Estimates, from a fitted model

Each compound, then its ML-estimated index of refraction
Na2CuCrF7, 1.45
CGeO7Y2, 1.83
FeSbTeF₆, 1.72
TiGeO₄, 2.31
NiSrAs₂O₇, 1.77
Pb₃VNd₃O₁₃, 2.22
NaH₂SNO₃, 1.49
LiCdIn2Fe2F15, 1.51
Tl2SiCl6, 1.85
Cr₂LiCsO₇, 1.85
YAg₃Cl₆, 1.84
PbNa₂F₆, 1.42
Rb2SiCl6, 1.63
TlCaAsF₁₀, 1.41
ZnH₄PCl₃, 1.69
Te₀.₄₆₉₂S₀.₀₈₂₈Zn₀.₂₇₃Sr₀.₁₇₅F₂, 1.60